Estimates, from a fitted model

# ML-estimated volume per atom [Å³ per atom]; ML-estimated enthalpy of formation from the elements [eV/atom]; ML-estimated Debye temperature [K]
NaTiRe5O2 is 13.88 -0.78 289
RbH4C4N2ClO3 is 12.85 -0.68 238
Ca3NiTe2O7F3 is 13.96 -2.47 359
Sr3Mn2Sb4 is 30.7 -0.82 208
Ag4Bi4S9 is 23.0 -0.26 177
K4WP2O10 is 15.51 -2.49 309
Y2Zr2S2O5 is 15.69 -3.45 464
Hf0.97Ru0.03Zr3O8 is 11.35 -3.81 529
NaBH6C4N2F4 is 10.39 -0.95 294
Rb2YNaBr6 is 35.0 -2.12 153
K6Au2Sb3 is 38.1 -0.50 145
Tl2H2C4SeN2O2 is 15.18 -0.29 175
HSn is 20.6 0.15 209
Rh0.92Ta0.08In is 16.68 -0.52 284
Zn1.92O0.7722Sb0.0078Li0.3 is 13.17 -0.91 326
Y0.02La0.98P4H4NO8F8 (P21/c, No. 14) is 13.03 -2.42 282